ML-r²SCAN on a learned potential's paths gives Al_i migration in GdAl3 in No. 221 (path: the easiest) a migration barrier of 0.29 eV. ML-r²SCAN gives ScZr2Ru3 in No. 66 an unscreened plasma frequency of 5.38 eV. ML-r²SCAN predicts that Ge7Ru8O24 in No. 221 has a modulus of elasticity in shear of 94 GPa. ML-r²SCAN+rVV10 with HSE06 band edges gives trigonal Ge2Sb2Te5(0001) on an orthorhombic CaSO4(100) substrate a valence band step from the substrate to the film of 4.27 eV. ML-r²SCAN predicts that the potassium metaplumbate(010) surface in No. 63 has an E_vac − E_VBM of 4.04 eV. ML-r²SCAN predicts that ThCoC2 in No. 38 has a predicted band gap of 0.00 eV. ML-r²SCAN+rVV10 predicts that the Sr2Zn3Si2GeIr2(11-1) surface in No. 1 has a vacuum work function of 3.59 eV. ML-r²SCAN with HSE06 band edges gives a zinc-site vacancy in Cu2ZnSiSe2O2 in No. 5 (in the growth environment that most promotes this defect) (remark: further charges may be stable) a formation energy for EF in the middle of the band gap of 0.73 eV. ML-r²SCAN+rVV10 with HSE06 band edges predicts that monolayer Sb2Te3 on Cd(10-10) (remark: this method failed a lab check) has an n-type Schottky barrier of -0.24 eV. ML-r²SCAN predicts that an amorphous SiO2/HfO2 gate stack with 75% La–25% Ga oxide dipole layer (remark: a learned potential made the glass; this method failed a lab check; the HfO2 is largely crystalline) has a Vth change of -0.517 V. ML-r²SCAN+rVV10 predicts that cubic ErAuSn(100) with a tetragonal BaO2(001) overlayer (remark: this method failed a lab check) has a work of separation of 1.94 J/m². an ML model of a dielectric-dependent hybrid + SOC gives Ba0.5Ca0.5TiO3/BaTiO3 on BaSnO3(001) (remark: this method failed a lab check) a valence band step from the second layer to the first layer of -0.01 eV.